Estimates, from a fitted model

For each compound: ML-estimated static dielectric constant; ML-estimated average atomic volume [Å³ per atom]; ML-estimated bulk modulus [gigapascals]; ML-estimated Young's modulus [GPa]; ML-estimated electronic permittivity
Ba<sub>2</sub>AlNbSm<sub>0.0162</sub>Nd<sub>0.0018</sub>O<sub>6.036</sub>, 23 12.8 161 253 4.41
NiTeMoO<sub>6</sub>, 13 12.8 66 88 4.66
PrTlO<sub>3</sub>, 23 14.7 136 126 5.3
Eu2MnCoO6, 19 11.2 170 175 6.4
Lu<sub>3</sub>CF<sub>10</sub>, 8.0 13.2 76 78 2.25
KI3Br2, 7.5 40 9.2 10.9 4.48
IMnO<sub>3</sub>, 10 14.8 55 68 4.01
YbIrNbO<sub>6</sub>, 20 11.8 171 173 6.0